Output of a DFT surrogate for materials that may not exist (not simulated directly):

We ran ML-HSE06+SOC on Si1−xGex (x = 0.53125)/Si1−xGex (x = 0.0625), coherently strained to (001)-oriented GaAs (remark: this method failed a lab check) and found that its conduction band discontinuity ΔEc (positive if higher in Si0.9375Ge0.0625) is -0.41 eV. We ran ML-r²SCAN+rVV10 on MgAl2Se4 (2L) (remark: this method failed a lab check) and found that its work of separation W_sep is 0.234 J m⁻².